Machine-learning estimates, not calculations

zinc-blende InP, Ni_In + V_In complex carrying total charge -2 / estimated r2SCAN / rate-limiting migration barrier: 1.89 eV
HfO2 (Pca21), interstitially diffusing Fe in charge state +3, polar orthorhombic / surrogate r2SCAN / migration enthalpy: 2.87 eV
SiC (P63mc), Mg migration by the vacancy mechanism, 4H, on C's site, paired with a vacancy of C, charge -2 / surrogate r2SCAN / migration energy: 4.47 eV
Y2O3 (Ia-3), Sc(i)(+3), bixbyite / estimated r2SCAN / migration barrier: 1.73 eV